Estimates, from a fitted model

# ML-estimated bulk modulus K [GPa]; ML-estimated θ_D [kelvins]; ML-estimated linear thermal expansion coefficient [10⁻⁶/K]; ML-estimated atomic volume Ω [Å³]; ML-estimated heat of formation [eV/atom]
TbAsS4 (I41/amd) | 49.1 266 11 23 -1.02
Cd0.92Be0.08Te | 43.2 164 6.1 32 -0.49
MnSi0.98Sn0.02 | 165 647 12 12.0 -0.34
Ca2MgTi2O7 | 154 630 11 11.3 -3.37
Mg0.59Fe1.41SiO4 | 136 577 8 10.6 -2.51
K3AsN3O9F3 | 17.9 237 36 15.0 -1.20
BaNi2As1.96P0.04 | 65 237 16 20 -0.73
Al2Si0.935O3.46F2.54H0.408 | 129 749 8 9.7 -3.40
LuHSe2 (Pnma) | 36.5 180 13 22 -1.27
RuC0.05Al2.95O6 (C2) | 215 699 6.8 9.3 -2.76
LiScAl4Hg2S10 | 58 285 9 21 -1.24
CrMn2O6Re (Fm-3m) | 173 462 7.8 10.7 -1.97
MoTaMg | 128 302 8.0 17.9 -0.01
Rb0.639K0.071CuO2 | 37.5 251 23 17.2 -1.00
Al2SiS (P63/mmc) | 73 460 6.1 21 -0.53
ZrAsSb | 106 333 11 21 -0.85
Cr0.12V0.88 | 166 405 9 13.5 -0.03
SrCe0.61Y0.39O2.925 | 109 410 9 15.5 -3.55
BaCaMo2O8 | 64 333 12 14.9 -2.67
Mn2CoS2Br2 | 29.9 207 17 22 -0.92
InSe2 | 32.2 182 12 26 -0.47
BaMg2Ta2O8 | 123 417 9 12.4 -3.19
LaFeSb2 | 71 249 15 25 -0.71
TiO0.303S0.707 | 150 499 11 13.8 -1.85